Task: estimate the ML-r²SCAN result for C0.41Fe0.29Nb0.25H0.05 glass (mass density 2.986 g cm⁻³) (remark: a learned potential made the glass).
Answer: static dielectric constant 15